# ML estimates for possibly hypothetical materials

[ML-DFT-r2SCAN] amorphous SiO2/HfO2 gate stack with 75% Tb–25% Hg oxide dipole layer (remark: a learned potential made the glass; this method failed a lab check; the HfO2 is largely crystalline): threshold-voltage change (ΔV_TH) = -0.68 V